{"formula": "VRh2Ir8", "sg": "C2/m", "xc": "ML-DFT-r2SCAN", "imaginary part of the dielectric function at 633 nm": 41.9}
{"formula": "Ba6BeBi", "sg": "Amm2", "xc": "ML-DFT-r2SCAN", "imaginary part of the dielectric function at 633 nm": 9.3}
{"formula": "LaPt2P2", "sg": "I4/mmm", "xc": "ML-DFT-r2SCAN", "imaginary part of the dielectric function at 633 nm": 15.6}
{"formula": "VMnRuZn", "sg": "F-43m", "xc": "ML-DFT-r2SCAN", "imaginary part of the dielectric function at 633 nm": 26.1}
{"formula": "YZrSc4Co6", "sg": "P-3m1", "xc": "ML-DFT-r2SCAN", "imaginary part of the dielectric function at 633 nm": 18.1}
{"formula": "CuS8", "sg": "Immm", "xc": "ML-DFT-r2SCAN", "imaginary part of the dielectric function at 633 nm": 3.2}
{"formula": "ZrTi2AgC", "sg": "P63mc", "xc": "ML-DFT-r2SCAN", "imaginary part of the dielectric function at 633 nm": 17.2}
{"formula": "KEuGeTe4", "sg": "P21", "xc": "ML-r2SCAN+rVV10", "imaginary part of the dielectric function at 633 nm": 2.7}
{"formula": "Mg3Cu7Zn2", "sg": "R-3m", "xc": "ML-DFT-r2SCAN", "imaginary part of the dielectric function at 633 nm": 9.3}
{"formula": "Sc2MgHfGa2", "sg": "P-6m2", "xc": "ML-DFT-r2SCAN", "imaginary part of the dielectric function at 633 nm": 17.4}
{"formula": "Sc4AuSe2S", "sg": "P-6m2", "xc": "ML-DFT-r2SCAN", "imaginary part of the dielectric function at 633 nm": 9.3}
{"formula": "La2CuSb3", "sg": "Fmmm", "xc": "ML-DFT-r2SCAN", "imaginary part of the dielectric function at 633 nm": 18.4}
{"formula": "Y2Ir7", "sg": "R-3m", "xc": "ML-DFT-r2SCAN", "imaginary part of the dielectric function at 633 nm": 32.4}
{"formula": "TiAsAuSe6", "sg": "Pnma", "xc": "ML-DFT-r2SCAN", "imaginary part of the dielectric function at 633 nm": 9.8}
{"formula": "La6Ag5Yb", "sg": "Cmmm", "xc": "ML-DFT-r2SCAN", "imaginary part of the dielectric function at 633 nm": 13.1}
{"formula": "MgLa2Si", "sg": "P4/mmm", "xc": "ML-DFT-r2SCAN", "imaginary part of the dielectric function at 633 nm": 20.1}